Neural-network predictions for possibly hypothetical materials (not simulated directly).

When LiNa2BN2 (space group P-1, no. 2) is calculated with ML-r²SCANh (remark: without LO-TO splitting), the highest zone-center phonon frequency is 1711 cm⁻¹.

When W2Ti3O12 (space group Pbcn, no. 60) is calculated with ML-r2SCAN (remark: without LO-TO splitting), the highest zone-center phonon frequency is 1039 cm⁻¹.